Ni4Ga3Si (space group R3, rhombohedral) by ML-r2SCAN → ħω_p 4.25 eV
Sc2Nb5C5 (space group C2, monoclinic) by ML-r2SCAN → ħω_p 2.62 eV
Ti2CrNiIr2Al2 (space group P-4m2, tetragonal) by ML-r2SCAN → ħω_p 2.56 eV
Mn5Co6Ge (space group Immm, orthorhombic) by ML-r2SCAN → ħω_p 2.63 eV
Y5AgTe4 (space group I4/m) by ML-r2SCAN → ħω_p 1.82 eV
CoPt2Ga (space group Pmmm, orthorhombic) by ML-r2SCAN → ħω_p 5.02 eV
NbCoZnAl (space group P4/mnc, tetragonal) by ML-r2SCAN → ħω_p 3.93 eV
Ni4Ru3Bi (space group Pmmm, orthorhombic) by ML-r2SCAN → ħω_p 4.11 eV
AlIr4Zn2 (space group I4/mmm) by ML-r2SCAN → ħω_p 5.09 eV
Ba2PdPt2 (space group C2/c, monoclinic) by ML-r2SCAN → ħω_p 2.06 eV
DyMnFeMo2 (space group I-4m2, tetragonal) by ML-r2SCAN → ħω_p 2.99 eV
CuHf4N3 (space group P63/mmc) by ML-r2SCAN → ħω_p 3.58 eV
Zn9FeCo2Pt4Au8 (space group P4/mmm) by ML-r2SCAN → ħω_p 5.10 eV
La2ScPd9 (space group P4/mmm, tetragonal) by ML-r2SCAN → ħω_p 3.90 eV
YNb4C4 (space group P63/m, hexagonal) by ML-r2SCAN → ħω_p 2.80 eV
CrZn2Bi6 (space group C2/m, monoclinic) by ML-r2SCAN → ħω_p 3.62 eV
MgAu2Ga5 (space group Immm) by ML-r2SCAN → ħω_p 6.21 eV
Y6BiAs2Te3 (space group Pmm2, orthorhombic) by ML-r²SCAN+rVV10 → ħω_p 3.35 eV
Ta2MoTe6 (space group Cm, monoclinic) by ML-r²SCAN+rVV10 → ħω_p 1.45 eV
Sr3Mg4Ga2 (space group C2/m, monoclinic) by ML-r2SCAN → ħω_p 3.04 eV
YCu4Ga (space group F-43m, cubic) by ML-r2SCAN → ħω_p 1.32 eV
Cu6InRu2 (space group C2/m, monoclinic) by ML-r2SCAN → ħω_p 3.92 eV
Hf5Fe3Co5Si2 (space group C2221) by ML-r2SCAN → ħω_p 2.07 eV
ScMg2Pd3 (space group C2221, orthorhombic) by ML-r2SCAN → ħω_p 4.91 eV
HfPd6Al5 (space group Immm) by ML-r2SCAN → ħω_p 4.62 eV
ScLiPt4 (space group Cmcm, orthorhombic) by ML-r2SCAN → ħω_p 4.31 eV
CaNb6Ga (space group Pmma, orthorhombic) by ML-r2SCAN → ħω_p 3.44 eV
Tb3IrPtGa3 (space group P-6) by ML-r2SCAN → ħω_p 3.64 eV
Cr5Rh6Ga (space group Immm, orthorhombic) by ML-r2SCAN → ħω_p 2.85 eV
HfTaFe (space group P4/mbm) by ML-r2SCAN → ħω_p 3.41 eV
Sc3Zr2Fe (space group Cmme, orthorhombic) by ML-r2SCAN → ħω_p 2.52 eV
RuGa2Nb (space group Immm) by ML-r2SCAN → ħω_p 4.60 eV